Estimates from a network trained on simulations for known or invented materials (not simulated directly):

| Compound | Symmetry | System | Functional | κL [W/(m·K)] |
|---|---|---|---|---|
| orthorhombic KCuHfO₃ | Cmcm | at 300 K | ML-r2SCAN meta-GGA | 4.9 |
| La3Ho9Hf6O32 | P2/c | at 300 K | ML-r2SCAN meta-GGA | 3.54 |
| tetragonal BaCd₂P₂ | I4/mmm | at 300 K | ML-r2SCAN meta-GGA | 2.38 |
| tetragonal BaPr₂MnTe₅ | I4/mcm | at 300 K | ML-r2SCAN meta-GGA | 0.67 |
| tetragonal Na₈Ta₆O₁₉ | I4/m | at 300 K | ML-r2SCAN meta-GGA | 1.79 |
| monoclinic SrZn₄SnF₁₂ | C2/c | at 300 K | ML-r2SCAN+U | 1.21 |
| AgPtSeO6 | C2/c | at 300 K | ML-r2SCAN meta-GGA | 10.2 |
| orthorhombic YbHoMnMoO₆ | Pnma | at 300 K | ML-r2SCAN+U | 2.97 |